formula  functional  remark  work of separation per unit area [J/m^2]
Pnma GdAlO3(001)/P42/mnm MnF2(100) interface, lattice match 2  ML-r2SCAN+rVV10  this method failed a lab check  1.84
Pmmn CuTe(001)/P-6m2 TaN(10-10) interface  ML-r2SCAN+rVV10  this method failed a lab check  0.38
P3221 SiO2(01-11) on F-43m VCoSb(110), fit 2  ML-r2SCAN+rVV10  this method failed a lab check  1.65
C2/m Ni3Sn4(100) on Pnna BiNbO4(010)  ML-r2SCAN+rVV10  this method failed a lab check  1.30